Fe4CoB2P (C2/m); ML-r2SCAN; largest principal value of ωp: 3.77 eV
Nb8Al2GaCoSb2 (P4/mmm); ML-r2SCAN; largest principal value of ωp: 2.59 eV
ZnV7 (Cmmm); ML-r2SCAN; largest principal value of ωp: 4.62 eV
Sn7Tc7ReGeP8 (Immm); ML-r2SCAN; largest principal value of ωp: 2.46 eV
SnTiCu2 (Pmmm); ML-r2SCAN; largest principal value of ωp: 3.65 eV
Te3Cu (Cmmm); ML-r2SCAN; largest principal value of ωp: 8.11 eV
Au4Rh3Ga12MgCa14 (P-3m1); ML-r2SCAN; largest principal value of ωp: 2.91 eV
MgScSb (P63/mmc); ML-r2SCAN; largest principal value of ωp: 3.55 eV
BaCaRu2O6 (Cmc21); ML-r2SCAN; largest principal value of ωp: 2.49 eV
HfTaGa (I4/mmm); ML-r2SCAN; largest principal value of ωp: 5.28 eV
Al2La3Ge3 (Cmcm); ML-r2SCAN; largest principal value of ωp: 2.56 eV
Zn3PdRh2 (P2221); ML-r2SCAN; largest principal value of ωp: 5.48 eV
CeSc2Mn3As6 (Amm2); ML-r2SCAN+rVV10; largest principal value of ωp: 3.11 eV
CuGa2VPr6Te8 (P63/mmc); ML-r2SCAN+rVV10; largest principal value of ωp: 1.56 eV
Ba4Zn2Ga10Ni (Fmmm); ML-r2SCAN; largest principal value of ωp: 3.35 eV
Pt4BaGe (C2/m); ML-r2SCAN; largest principal value of ωp: 3.42 eV